Estimated by a model fitted to DFT

Pm-3m ErMg(111) on Pbcm PbO(100) by ML-estimated r2SCAN+rVV10 (remark: this method failed a lab check: work of separation) -> work of separation (WoS) 1.4 J/m^2
orthorhombic SrZrO3 (010) with a TiAl3 (001) overlayer by ML-estimated r2SCAN+rVV10 (remark: this method failed a lab check: work of separation) -> work of separation (WoS) 1.68 J/m^2